TiO₂(112) (I4₁/amd)/chalcopyrite CuAlTe₂(110) heterostructure, lattice match 2 by ML-r2SCAN+rVV10 with HSE06 band edges -> ΔEv (TiO₂ relative to CuAlTe₂) -3.1 eV
cubic Ca₃BiN(110)/tetragonal Ga₂AsP(112) [zincblende (110)] heterostructure, lattice match 2 by ML-r2SCAN+rVV10 with HSE06 band edges -> ΔEv (Ca₃BiN relative to Ga₂AsP) 1.4 eV
hexagonal WSe₂(0001)/M'-GdTaO₄(010) heterostructure by ML-r2SCAN+rVV10 with HSE06 band edges (remark: 4f levels left out) -> ΔEv (WSe₂ relative to GdTaO₄) 3.3 eV
cubic HfO₂(111)/tetragonal CuAlS₂(101) heterostructure by ML-r2SCAN+rVV10 with HSE06 band edges -> ΔEv (HfO₂ relative to CuAlS₂) -2.8 eV
hexagonal BaNiO₃(11-20)/cubic SrTe(100) heterostructure by ML-r2SCAN+rVV10 with HSE06 band edges -> ΔEv (BaNiO₃ relative to SrTe) -2.6 eV
cubic GaAs(110)/α-Ge₃N₄(10-10) heterostructure by ML-r2SCAN+rVV10 with HSE06 band edges -> ΔEv (GaAs relative to Ge₃N₄) 1.3 eV
cubic CsAu(110)/chalcopyrite CuInTe₂(001) heterostructure, lattice match 4 by ML-r2SCAN+rVV10 with HSE06 band edges -> ΔEv (CsAu relative to CuInTe₂) -0.2 eV
cubic NaCl(100)/orthorhombic CrSBr(001) heterostructure by ML-r2SCAN+rVV10 with HSE06 band edges -> ΔEv (NaCl relative to CrSBr) -0.6 eV
rhombohedral BaSnF₆(01-12)/cubic LaAlO₃(110) heterostructure by ML-r2SCAN+rVV10 with HSE06 band edges -> ΔEv (BaSnF₆ relative to LaAlO₃) -3.7 eV
cubic CaS(100)/zircon-type HfSiO₄(100) heterostructure by ML-r2SCAN+rVV10 with HSE06 band edges -> ΔEv (CaS relative to HfSiO₄) 3.1 eV
Pnma YFeO3(001) on F-43m HoAuSn(110) by ML-r2SCAN+rVV10 with HSE06 band edges (remark: 4f levels left out) -> ΔEv (YFeO₃ relative to HoAuSn) -2.9 eV
Pnma LaInO3(110) on F-43m GaN(110) by ML-r2SCAN+rVV10 with HSE06 band edges -> ΔEv (LaInO₃ relative to GaN) -1.1 eV
I-42m Cu2CdSnTe4(101) on F-43m ZnSe(100) by ML-r2SCAN+rVV10 with HSE06 band edges -> ΔEv (Cu₂CdSnTe₄ relative to ZnSe) 0.8 eV
cubic Ge(111)/cubic Mg₂Sn(111) heterostructure, lattice match 3 by ML-r2SCAN+rVV10 with HSE06 band edges -> ΔEv (Ge relative to Mg₂Sn) 0.0 eV
tetragonal BiOCl(001)/SiC(100) (F-43m) heterostructure, lattice match 2 by ML-r2SCAN+rVV10 with HSE06 band edges -> ΔEv (BiOCl relative to SiC) -1.9 eV
trigonal Sm₂O₂S(01-11)/cubic BaSnO₃(100) heterostructure by ML-r2SCAN+rVV10 with HSE06 band edges (remark: 4f levels left out) -> ΔEv (Sm₂O₂S relative to BaSnO₃) 1.3 eV
orthorhombic Ba₅Sb₄(100)/trigonal La₂O₂Se(01-11) heterostructure by ML-r2SCAN+rVV10 with HSE06 band edges -> ΔEv (Ba₅Sb₄ relative to La₂O₂Se) 1.4 eV
F-43m ZnTe(110) on Ia-3 Mg3P2(100) by ML-r2SCAN+rVV10 with HSE06 band edges -> ΔEv (ZnTe relative to Mg₃P₂) 0.6 eV
zinc-blende ZnTe(110)/hexagonal ZnO(0001)B heterostructure, lattice match 2 by ML-r2SCAN+rVV10 with HSE06 band edges -> ΔEv (ZnTe relative to ZnO) 1.8 eV
orthorhombic RuAs₂(101)/half-Heusler NbFeSb(110) heterostructure by ML-r2SCAN+rVV10 with HSE06 band edges -> ΔEv (RuAs₂ relative to NbFeSb) 0.3 eV
orthorhombic CaSO₄(001)/orthorhombic CaSO₄(010) heterostructure by ML-r2SCAN+rVV10 with HSE06 band edges -> ΔEv (film relative to the substrate) 0.2 eV
Ama2 Sr2GeSe4(010) on Pm-3m K3AuO(100) by ML-r2SCAN+rVV10 with HSE06 band edges -> ΔEv (Sr₂GeSe₄ relative to K₃AuO) -1.3 eV
Fm-3m HfO2(110) on Cmc21 SrBi2Ta2O9(100) by ML-r2SCAN+rVV10 with HSE06 band edges -> ΔEv (HfO₂ relative to SrBi₂Ta₂O₉) 0.0 eV
α-GaGeTe(0001)/tetragonal CuGaS₂(103) heterostructure by ML-r2SCAN+rVV10 with HSE06 band edges -> ΔEv (GaGeTe relative to CuGaS₂) 0.9 eV